1. strontium manganese neptunium oxide Sr$_2$MnNpO$_6$ in Fm$\bar{3}$m: ML-r2SCAN estimated electronic band gap 0.32 eV